Estimates from a network trained on simulations for materials that may not exist (not first-principles results)

## In2Mg (Imma), Mg and In on each other's sites, charge: 0
ML-DFT (r2SCAN) results
close anti-site pair energy: 0.32 eV

## scandium zinc germanide (Sc₂ZnGe₂) (C2/m)
ML-DFT (r2SCAN) results
predicted band gap: 0.00 eV

## AlN(0001) contacted by TiOs
ML-r2SCAN with HSE06 band edges results
remark: this method failed a lab check
Φ_Bn: 2.27 eV

## Ca2 O6 Sb1 V1 (P2₁/m)
ML-r2SCAN+U results
remark: without LO-TO splitting
ω_max(Γ): 754 cm^-1

## Ra4Am2ScAlO12 (Fm-3m)
ML-r2SCAN+U results
E_f: -3.09 eV per atom

## As1 Na2 Nb1 O6 (Ima2)
ML-r2SCANh results
remark: without LO-TO splitting
ω_max(Γ): 908 cm^-1

## 47.3HfO₂·42.9ZrO₂·9.9Nb₂O₅ glass
ML-r2SCAN+rVV10 results
remark: a learned potential made the glass
modulus of elasticity: 132 GPa

## Ge3Se2Br2 (C2/m)
ML-r2SCAN+rVV10 results
G-modulus: 16.0 GPa